Estimated by a model fitted to DFT

[ML-predicted r2SCAN+rVV10] perovskite Ti3AlC(100)/CsCl-type NdZn(100) stack: W_sep = 2.82 J/m²
[ML-predicted r2SCAN+rVV10] bcc Nb(110)/C15 YRh2(110) stack: W_sep = 4.32 J/m²
[ML-predicted r2SCAN+rVV10] Re(0001) on CaMoO4(001) (scheelite structure) (remark: this method failed a lab check: a work of adhesion's change between two substrates): W_sep = 1.09 J/m²
[ML-predicted r2SCAN+rVV10] Ti(0001) on top of SrSnO3(001) (remark: this method failed a lab check: a work of adhesion's change between two substrates): W_sep = 4.95 J/m²
[ML-predicted r2SCAN+rVV10] fluorite-type NiSi2(111)/orthorhombic ZnSiN2(120) stack (remark: this method failed a lab check: work of separation): W_sep = 2.08 J/m²
[ML-predicted r2SCAN+rVV10] A15 Nb3Te(100)/chalcopyrite CaGeN2(110) stack (remark: this method failed a lab check: work of separation): W_sep = 3.09 J/m²
[ML-predicted r2SCAN+rVV10] cubic SrTl(111)/rock-salt ThP(100) stack: W_sep = 1.14 J/m²
[ML-predicted r2SCAN+rVV10] CsCl-type NdCd(111)/hexagonal Nb2AlC(0001) stack: W_sep = 3.22 J/m²
[ML-predicted r2SCAN+rVV10] perovskite NdScO3(001)/tetragonal BaTiO3(110) stack: W_sep = 2.92 J/m²
[ML-predicted r2SCAN+rVV10] B2 YAg(110)/CsCl-type YbIn(111) stack: W_sep = 2.04 J/m²
[ML-predicted r2SCAN+rVV10] cubic TaIr3(110)/fcc Rh(100) stack: W_sep = 5.68 J/m²
[ML-predicted r2SCAN+rVV10] L12 ScRh3(110)/orthorhombic Ca3GeO(121) stack (remark: this method failed a lab check: work of separation): W_sep = 2.31 J/m²
[ML-predicted r2SCAN+rVV10] I-42m Cu2HgSiTe4(110) on Pnma LaYO3(001): W_sep = 0.92 J/m²
[ML-predicted r2SCAN+rVV10] 1T-PdTe2(0001)/bcc Mo(110) stack: W_sep = 2.61 J/m²
[ML-predicted r2SCAN+rVV10] AlB2-type YSi2(10-11)/layered LiNbO2(0001) stack (remark: this method failed a lab check: work of separation): W_sep = 0.61 J/m²
[ML-predicted r2SCAN+rVV10] tetragonal TiAlN2(001) [rock salt (100)]/monoclinic TiO(201) stack: W_sep = 2.67 J/m²
[ML-predicted r2SCAN+rVV10] cubic Pd13Te3(100)/B2 TiRe(110) stack: W_sep = 4.29 J/m²
[ML-predicted r2SCAN+rVV10] tetragonal NbAs(001)/fcc Pt(100) stack: W_sep = 5.26 J/m²
[ML-predicted r2SCAN+rVV10] tetragonal Pd4Se(110)/orthorhombic LaGaO3(100) stack (remark: this method failed a lab check: work of separation): W_sep = 1.61 J/m²
[ML-predicted r2SCAN+rVV10] B2 TiRe(110)/hexagonal Tm(0001) stack: W_sep = 3.68 J/m²
[ML-predicted r2SCAN+rVV10] hexagonal YCu5(10-10)/SiO2(001) (P4_12_12) stack (remark: this method failed a lab check: work of separation): W_sep = 2.72 J/m²
[ML-predicted r2SCAN+rVV10] α-Pt2Si(100)/orthorhombic VB(010) stack: W_sep = 4.17 J/m²
[ML-predicted r2SCAN+rVV10] cubic LaPb3(111)/orthorhombic Mo2C(101) stack: W_sep = 2.61 J/m²
[ML-predicted r2SCAN+rVV10] cubic ErSb(100)/cubic ScPdSb(100) stack (remark: this method failed a lab check: work of separation): W_sep = 1.84 J/m²
[ML-predicted r2SCAN+rVV10] cubic Nb3Al2C(110)/cubic Pd3Sn(110) stack: W_sep = 4.33 J/m²
[ML-predicted r2SCAN+rVV10] CuAu(101) on Y2Si2O7(111) (thortveitite structure) (remark: this method failed a lab check: a work of adhesion's change between two substrates): W_sep = 0.71 J/m²
[ML-predicted r2SCAN+rVV10] I4/mmm TaNi2(001) on P21 HfZrO4(001) [ferroelectric hafnia (100)] (remark: this method failed a lab check: work of separation): W_sep = 1.77 J/m²
[ML-predicted r2SCAN+rVV10] orthorhombic Sr2PdO3(001)/tetragonal Ga2Te5(121) stack: W_sep = 0.63 J/m²
[ML-predicted r2SCAN+rVV10] hexagonal Nb3S4(10-10)/hexagonal Sc5Ge3(10-10) stack: W_sep = 2.42 J/m²
[ML-predicted r2SCAN+rVV10] orthorhombic Fe3Al2Si4(001)/cubic PbS(111) stack (remark: this method failed a lab check: work of separation): W_sep = 1.32 J/m²
[ML-predicted r2SCAN+rVV10] cubic KBr(100)/orthorhombic ThSe2(001) stack: W_sep = 0.52 J/m²
[ML-predicted r2SCAN+rVV10] antifluorite Mg2Si(111)/hexagonal ZnS(0001)B stack: W_sep = 0.73 J/m²